monoclinic Ba₄Mn₂Ga₄O₁₃ (P2₁/c) by ML-r2SCAN meta-GGA => optical permittivity ε_opt 3.93
tetragonal CaSi₂O₅ (I4cm), T = 300 K by ML-r2SCAN meta-GGA => lattice contribution to thermal conductivity in the isotopically pure limit 4.6 W/m·K
Al3O2(OH)4F (P21/m) by ML-HSE06+D3 => predicted energy band gap 7.51 eV
KNbO₃/LaAl₀.₅Sc₀.₅O₃ heterojunction on Ca₀.₅Pb₀.₅Zr₀.₅Hf₀.₅O₃(001) by an ML model of a dielectric-dependent hybrid+SOC (remark: this method failed a lab check) => E_c(LaAl₀.₅Sc₀.₅O₃) - E_c(KNbO₃) 3.21 eV
oxygen in gold at 400 K by ML-r2SCAN meta-GGA => free energy of grain boundary segregation -0.42 eV
Na(110) on Sn-ended SrSnO3(010) (orthorhombic perovskite structure) by ML-r²SCAN+rVV10 with HSE06 band edges => barrier height Φ_Bn -0.15 eV
ML ZrNCl/VSe₂ interface by ML-r²SCAN+rVV10 => W_ad (unrelaxed) 0.24 J/m^2
tetragonal Nd₂PtGa₂ (I4₁/amd) by ML-r2SCAN meta-GGA => ΔE_f -0.93 eV atom⁻¹